According to ML-r2SCAN+rVV10, GaSb(100) deposited on FeP2(101) (remark: this method failed a lab check) has a separation work of 1.85 J/m2.

At the ML-r2SCAN+rVV10 level, HoRh(100) deposited on cubic ZnS(110) (remark: this method failed a lab check) shows a separation work of 2.22 J/m2.

At the ML-r2SCAN+rVV10 level, ZnSe(110) deposited on HoMg(110) (remark: this method failed a lab check) shows a separation work of 2.10 J/m2.

At the ML-r2SCAN+rVV10 level, R-3m NaErS2(10-14) on F-43m GaP(110), fit 2 (remark: this method failed a lab check) shows a separation work of 0.62 J/m2.